1. C8H12CdN6O4Te2 (space group P21/c): ML-r2SCAN+rVV10 hole mass 3.05 m_e
2. C10H6Rh2O4 (space group C2/c): ML-r2SCAN+rVV10 hole mass 3.4 m_e
3. C3H9Cl3GaOAs (space group Cc): ML-r2SCAN+rVV10 hole mass 9.7 m_e
4. Ag5SbS4 (space group Immm): ML-r²SCAN hole mass 0.324 m_e
5. Sc5KSe8 (space group C2/m): ML-r2SCAN+rVV10 hole mass 0.60 m_e
6. In2TlCa4Cl6F9 (space group P3m1): ML-r2SCAN+rVV10 hole mass 3.01 m_e
7. Li2KAsS4 (space group I-42m): ML-r²SCAN hole mass 1.63 m_e
8. Pa3Rb4Sb7 (space group Fmmm): ML-r2SCAN+rVV10 hole mass 1.52 m_e
9. PNbMoO6 (space group C2/c): ML-r2SCAN+U hole mass 3.02 m_e
10. ScFeRbS3 (space group Immm): ML-r²SCAN hole mass 3.3 m_e
11. TiCaO3 (space group Cmcm): ML-r²SCAN hole mass 1.83 m_e
12. FrAcGe2Se7 (space group P-6): ML-r2SCAN+rVV10 hole mass 1.84 m_e
13. NiBi2SiO6 (space group P2_1/c): ML-r2SCAN+U hole mass 1.90 m_e
14. LiMgMnMoO4 (space group I-4m2): ML-r2SCAN+U hole mass 2.51 m_e
15. SnMgN2 (space group I-42d): ML-r²SCAN hole mass 1.36 m_e
16. SnCa4SrGe2S8 (space group P2_1/c): ML-r²SCAN hole mass 0.70 m_e